# Predictions of a model fitted to DFT for possibly hypothetical materials (not first-principles results)

When Zn4MoAu5 (#2) is calculated with ML-DFT (r2SCAN), the reflectivity (550 nm) is 64.8 %.